Rh(001) on wurtzite-type ZnO(11−20) by ML-r2SCAN+rVV10 (remark: this method failed a lab check) -> work of separation W_sep 1.94 J/m²
In(101) on scheelite-type HfGeO4(001) by ML-r2SCAN+rVV10 (remark: this method failed a lab check) -> work of separation W_sep 0.46 J/m²
Mg(0001) on rutile-type SnO2(110) by ML-r2SCAN+rVV10 (remark: this method failed a lab check) -> work of separation W_sep 2.52 J/m²
Ir(001) on TaN-ended Ta2N(10−11) (ε-Fe2N structure) by ML-r2SCAN+rVV10 (remark: this method failed a lab check) -> work of separation W_sep 4.43 J/m²
CuPd(110) on W2B(101) (CuAl2 structure) by ML-r2SCAN+rVV10 (remark: this method failed a lab check) -> work of separation W_sep 4.38 J/m²
Ag(001) on calcite-type MgCO3(10−14) by ML-r2SCAN+rVV10 (remark: this method failed a lab check) -> work of separation W_sep 0.45 J/m²
Re(0001) on Ti-terminated Mn5Si3-type Ti5Si3(10−11) by ML-r2SCAN+rVV10 (remark: this method failed a lab check) -> work of separation W_sep 4.38 J/m²
Tl(0001) on scheelite-type CaWO4(001) by ML-r2SCAN+rVV10 (remark: this method failed a lab check) -> work of separation W_sep 0.33 J/m²
Ni(111) on rhenium diboride-type ReB2(11−20) by ML-r2SCAN+rVV10 (remark: this method failed a lab check) -> work of separation W_sep 5.03 J/m²
Pd(001) on zircon-type YVO4(100) by ML-r2SCAN+rVV10 (remark: this method failed a lab check) -> work of separation W_sep 0.95 J/m²
Au(111) on lithium niobate-type LiNbO3(11−20) by ML-r2SCAN+rVV10 (remark: this method failed a lab check) -> work of separation W_sep 0.59 J/m²
Ba(110) on N-terminated TaN(11−21) (ε-TaN type) by ML-r2SCAN+rVV10 (remark: this method failed a lab check) -> work of separation W_sep 1.95 J/m²